Task: estimate the ML-r2SCAN result for Nb31VGe15B (Cm).
Answer: ⟨ε$_2$^inter⟩ (800–2500 nm) 47.0

Q: What does ML-r2SCAN give for intermetallic BaIr$_2$Mn$_2$ (Imm2, no. 44)?
A: The ⟨ε$_2$^inter⟩ (800–2500 nm) is 26.8.

Q: What does ML-r2SCAN give for the zirconium manganese beryllium silicide ZrMnBeSi$_2$ (I-4m2, no. 119)?
A: The ⟨ε$_2$^inter⟩ (800–2500 nm) is 32.5.

Task: estimate the ML-r2SCAN result for intermetallic La$_2$Pt$_3$InAl$_4$ (P-4m2, no. 115).
Answer: ⟨ε$_2$^inter⟩ (800–2500 nm) 33.4

Task: estimate the ML-r2SCAN result for the lanthanum palladium silicide LaPd$_2$Si$_2$ (I4/mmm, no. 139).
Answer: ⟨ε$_2$^inter⟩ (800–2500 nm) 24.7

Q: What does ML-r2SCAN give for the indium silver gold selenide In$_2$Ag$_3$AuSe$_4$ (C2/m, no. 12)?
A: The ⟨ε$_2$^inter⟩ (800–2500 nm) is 6.8.

Task: estimate the ML-r2SCAN result for intermetallic Cr$_4$Ni$_2$Fe (R-3m, no. 166).
Answer: ⟨ε$_2$^inter⟩ (800–2500 nm) 46.5

Task: estimate the ML-r2SCAN result for Ti$_9$FeTeSe$_2$ (P-62m, no. 189).
Answer: ⟨ε$_2$^inter⟩ (800–2500 nm) 44.4

Q: What does ML-r2SCAN give for intermetallic Sr$_4$Co$_7$Bi$_6$ (Im-3m, no. 229)?
A: The ⟨ε$_2$^inter⟩ (800–2500 nm) is 29.9.

Q: What does ML-r2SCAN give for intermetallic MgRhSn$_3$ (C2/m, no. 12)?
A: The ⟨ε$_2$^inter⟩ (800–2500 nm) is 44.0.

Task: estimate the ML-r2SCAN result for InGaPb2 (P4/nmm).
Answer: ⟨ε$_2$^inter⟩ (800–2500 nm) 63.5

Q: What does ML-r2SCAN give for intermetallic Y$_2$Ag$_3$Pd$_5$ (Ibam, no. 72)?
A: The ⟨ε$_2$^inter⟩ (800–2500 nm) is 36.9.

Q: What does ML-r2SCAN give for Ca$_6$La$_{12}$In$_3$Cu$_{10}$Pd$_5$ (Immm, no. 71)?
A: The ⟨ε$_2$^inter⟩ (800–2500 nm) is 40.6.

Q: What does ML-r2SCAN give for intermetallic BaAg$_5$In$_2$ (Immm, no. 71)?
A: The ⟨ε$_2$^inter⟩ (800–2500 nm) is 40.3.

Task: estimate the ML-r2SCAN result for LaSc3Al8 (Pmmn).
Answer: ⟨ε$_2$^inter⟩ (800–2500 nm) 39.7

Task: estimate the ML-r2SCAN result for intermetallic Pd$_4$Au$_4$Zn (I4/mmm, no. 139).
Answer: ⟨ε$_2$^inter⟩ (800–2500 nm) 25.9